Estimated by a model fitted to DFT

Compound; Space group; Case; Functional; Migration barrier [eV]
zinc telluride; F4̄3m, No. 216; migration of the Co interstitial, zinc-blende, +1 charge state; ML-HSE06; 0.46